Estimates from a network trained on simulations for real and hypothetical materials (not simulated directly):

ML-HSE run on SrHPO3·H2O in P2_1/c, #14 finished: predicted bandgap = 7.69 eV
ML-HSE run on PtSrCu2Sb2 in P-3m1 finished: predicted bandgap = 0.00 eV
ML-HSE run on Li2CaPbF8 in I-4, #82 finished: predicted bandgap = 5.12 eV
ML-HSE run on Ag3MnF8 in C222 finished: predicted bandgap = 0.00 eV
ML-HSE run on KLi2Mn3TlBr12 in Pbcm, #57 finished: predicted bandgap = 1.56 eV
ML-HSE run on Rb2Ca2Np2Br3Cl9 in P-31c, #163 finished: predicted bandgap = 3.81 eV
ML-HSE run on MoTe3O12 in R-3, #148 finished: predicted bandgap = 3.13 eV
ML-HSE run on KCu6Cl12 in R-3, #148 finished: predicted bandgap = 0.00 eV
ML-GW (G₀W₀@HSE06) run on Fe7Ni2W2O16 in Imma, #74 finished: predicted bandgap = 1.24 eV
ML-GW (G₀W₀@r2SCAN) run on Ga3AlSb4 in P-43m, #215 finished: predicted bandgap = 1.05 eV
ML-DD-r2SCANH with spin-orbit coupling run on K2In2W3TeO16 in P2, #3 finished: predicted bandgap = 5.60 eV
ML-GW (G₀W₀@r2SCAN) run on CH4FMgNa3O7P2 in P2_1/m, #11 finished: predicted bandgap = 8.85 eV